Estimated by a model fitted to DFT

Within ML-estimated r2SCAN+rVV10, Fm-3m ThN(111) on P6/mmm SrAg5(0001) is found to have a work of separation per unit area of 2.47 J m-2. Al(100)/MnPt(101) was studied in ML-estimated r2SCAN+rVV10, where its work of separation per unit area equals 3.45 J m-2. Within ML-estimated r2SCAN+rVV10, YSi(001)/Hf(0001) is found to have a work of separation per unit area of 2.81 J m-2. Within ML-estimated r2SCAN+rVV10, Ni$_{3}$Si(110)/Si(110) (remark: this method failed a lab check: work of separation) is found to have a work of separation per unit area of 4.41 J m-2. Within ML-estimated r2SCAN+rVV10, AuZn(100)/BaMg$_{2}$As$_{2}$(10$\bar{1}$1) (remark: this method failed a lab check: work of separation) is found to have a work of separation per unit area of 1.09 J m-2. Within ML-estimated r2SCAN+rVV10, V$_{6}$Si$_{5}$(010)/ScAlO$_{3}$(100) (remark: this method failed a lab check: work of separation) is found to have a work of separation per unit area of 2.06 J m-2. PbI$_{2}$(0001)/BeTe(110) was studied in ML-estimated r2SCAN+rVV10, where its work of separation per unit area equals 0.15 J m-2. Fe(110) on TiO2(001) (brookite structure) was studied in ML-estimated r2SCAN+rVV10 (remark: this method failed a lab check: a work of adhesion's change between two substrates), where its interface separation energy equals 2.01 J m-2. Co$_{2}$MnGa(100)/BiCuS$_{2}$(001) was studied in ML-estimated r2SCAN+rVV10 (remark: this method failed a lab check: work of separation), where its work of separation per unit area equals 2.05 J m-2. Within ML-estimated r2SCAN+rVV10, I4/mmm Ba2SnO4(001) on P4mm BaTiO3(110) is found to have a work of separation per unit area of 0.61 J m-2. Hf$_{3}$AlN(001)/Ir$_{3}$Si(110) was studied in ML-estimated r2SCAN+rVV10, where its work of separation per unit area equals 6.12 J m-2. PbF$_{2}$(110) covered by CuAu(101) was studied in ML-estimated r2SCAN+rVV10 (remark: this method failed a lab check: a work of adhesion's change between two substrates), where its interface separation energy equals 0.49 J m-2.